Estimated by a model fitted to DFT

formula  functional  remark  work of separation [J/m2]
Fe (110) coating on rutile-structured TiO<sub>2</sub> (101)  ML-estimated r2SCAN+rVV10  this method failed a lab check: a work of adhesion's change between two substrates  2
P-6m2 LiPd (0001)/P6<sub>3</sub>/mmc Ti<sub>3</sub>Al (10-10) junction  ML-estimated r2SCAN+rVV10  -  4.5
I4<sub>1</sub>/a CaMoO<sub>4</sub> (001)/P6/mmm Li<sub>3</sub>N (10-10) junction  ML-estimated r2SCAN+rVV10  -  0.8
P6<sub>3</sub>mc PbI<sub>2</sub> (0001)/P4<sub>2</sub>/mnm MgH<sub>2</sub> (101) junction  ML-estimated r2SCAN+rVV10  -  0.2